Rough figures, taken from calculations and perturbed at random

- hexagonal La2O3, Al diffusing interstitially, triply positive: approximate r²SCAN (remark: The lowest form distorts the whole of the smaller supercell, so paths through it had only the larger one's lighter search; The lowest form's or the saddle's largest moves, in the smaller cell and then in HSE06, add up to over 0.8 Å, so HSE06's value is less sure) energy barrier for migration within the (0 0 1) plane 1.36 eV
- Si, Vac_Si-mediated Sb_Si diffusion, singly positive: approximate r²SCAN migration barrier for 3D percolation 1.15 eV
- monoclinic HfO2, Sr–Li defect pair (Sr_Hf–Li_i): approximate HSE06 (remark: the host may rearrange around Sr_Hf–Li_i(+1)) (-/+) transition level above the valence band 1.34 eV
- 2H-MoS2 [P63/mmc], Nb–P defect pair (Nb_Mo–P_S): approximate HSE06 binding energy Eb ((Nb_Mo-P_S) (q = -1) formed from Nb_Mo (q = -1) + P_S (q = -1) + h⁺, positive means attraction) -0.05 eV
- 3C-SiC [F-43m], O on C's site next to P on Si's site: approximate HSE06 (2+/3+) triple donor level above the valence band 0.29 eV
- wurtzite GaN [P63mc], B on Ga's site next to interstitial N: approximate HSE06 binding energy Eb ((B_Ga-N_i) (q = +3) formed from B_Ga (q = +1) + N_i (q = +2), positive means attraction) 1.73 eV
- AlN, C–Zr defect pair (C_N–Zr_Al): approximate HSE06 (+/3+) transition level above the valence band 0.63 eV
- diamond (C), Be–H defect pair (Be_C–H_i): approximate HSE06 binding energy Eb ((Be_C-H_i) (q = 0) formed from Be_C (q = -1) + H_i (q = +1), positive means attraction) 4.5 eV
- α-quartz GeO2 [P3121], P–vacancy defect pair (P_Ge–Vac_Ge): approximate HSE06 (remark: the host may rearrange around P_Ge–v_Ge(+1); P_Ge–v_Ge can rearrange into a lower defect; v_Ge can rearrange into a lower defect) binding energy Eb ((P_Ge-Vac_Ge) (q = +1) formed from P_Ge (q = +1) + Vac_Ge (q = 0), positive means attraction) 1.63 eV
- zircon-type ZrSiO4, Na diffusing interstitially, singly positive: approximate r²SCAN energy barrier for migration along [0 0 1] 0.43 eV
- cubic Y2O3 [Ia-3], Al–Ca defect pair (Al_Y–Ca_Y): approximate HSE06 (remark: the host may rearrange around Al_Y–Ca_Y(+1); the host may rearrange around Ca_Y(+1)) binding energy Eb (Fermi level at the host's own trapped hole's level, positive means attraction) 0.09 eV
- alpha-Al2O3, N–Si defect pair (N_O–Si_Al): approximate HSE06 (0/+) donor level above the valence band 2.36 eV
- HfZrO4 [Pc], Al on Hf's site next to Ti on Hf's site, an ordered alloy: approximate HSE06 (remark: Al_Hf–Ti_Hf can rearrange into a lower defect) binding energy Eb (EF at the CBM, positive means attraction) -0.05 eV
- monoclinic ZrO2 [P21/c], O–O defect pair (O_i–O_i): approximate HSE06 binding energy Eb ((O_i-O_i) (q = +2) formed from O_i (q = 0) + O_i (q = +2), positive means attraction) 0.22 eV
- wurtzite BeO, Au diffusing interstitially, singly positive: approximate HSE06 energy barrier for migration within the (0 0 1) plane 1.29 eV
- tetragonal HfSiO4 [I41/amd], Si–Si defect pair (Si_Hf–Si_Hf): approximate HSE06 binding energy Eb ((Si_Hf-Si_Hf) (q = +2) formed from Si_Hf (q = +1) + Si_Hf (q = +1), positive means attraction) 1.85 eV
- quartz (SiO2) [P3221], N–vacancy defect pair (N_O–Vac_O): approximate HSE06 (remark: N_O–v_O(+1) has rearranged away from the named sites) binding energy Eb ((N_O-Vac_O) (q = +1) formed from N_O (q = 0) + Vac_O (q = +1), positive means attraction) 4.34 eV
- rutile TiO2, P diffusing interstitially, net charge +5: approximate r²SCAN (remark: In r2SCAN a form with the displaced host atom further from the guest, or the host further rearranged, lies up to 0.5 eV below the lowest compact form) energy barrier for migration along [0 0 1] 0.9 eV
- GaAs, B–Si defect pair (B_Ga–Si_As): approximate HSE06 (remark: B_Ga–Si_As(-1) can rearrange into a lower defect) binding energy Eb ((B_Ga-Si_As) (q = -1) formed from B_Ga (q = 0) + Si_As (q = -1), positive means attraction) 0.36 eV
- GaP, Cl diffusing interstitially, singly positive: approximate r²SCAN migration barrier for 3D percolation 1.37 eV
- GaSb, Br diffusing interstitially, singly negative: approximate r²SCAN (remark: In r2SCAN, at the highest saddle, a mostly filled level lies 0.26 eV above the host's conduction edge, so with that method's gap the defect may not hold this charge there) migration barrier for 3D percolation 0.81 eV
- BAs [F-43m], Ga migration by the interstitial mechanism, zinc-blende, charge +1: approximate r²SCAN (remark: r2SCAN's barrier changed by -0.38 eV from the smaller supercell to the larger, so it may not be converged in the cell's size; In r2SCAN a form with the displaced host atom further from the guest, or the host further rearranged, lies up to 0.8 eV below the lowest compact form; The lowest form's or the saddle's largest moves, in the smaller cell and then in HSE06, add up to over 0.8 Å, so HSE06's value is less sure) migration barrier for 3D percolation 0.78 eV
- diamond-cubic Ge [Fd-3m], S on Ge's site next to Si on Ge's site: approximate HSE06 binding energy Eb ((S_Ge-Si_Ge) (q = +2) formed from S_Ge (q = +2) + Si_Ge (q = 0), positive means attraction) 0.05 eV
- MgO, Li–Li defect pair (Li_Mg–Li_Mg): approximate HSE06 binding energy Eb (EF at midgap, positive means attraction) -0.28 eV